Estimates for ideal, clean interfaces

ML-predicted r2SCAN+rVV10 run on PtGe(001)/MgTe2O5(010) interface (remark: this method failed a lab check: work of separation) finished: work per unit area to separate the interface into two free surfaces = 0.8 J m-2
ML-predicted r2SCAN+rVV10 run on FeB(110)/Li2Se(110) interface (remark: this method failed a lab check: work of separation) finished: work per unit area to separate the interface into two free surfaces = 1.1 J m-2